Predictions of a model fitted to DFT for possibly hypothetical materials (not simulated directly)

Formula & Functional & Remark & Result \\
\hline
melt-quenched amorphous Y2O3–SiO2 (58.7 mol% Y2O3, 41.3 mol% SiO2) & ML-DFT (r2SCAN) & a learned potential made the glass & total dielectric constant (electronic + ionic) 14.8 \\
CuPd(110)/SrO(110) stack & ML-r2SCAN+rVV10 & this method failed a lab check & work of separation W_sep 1.53 J/m2 \\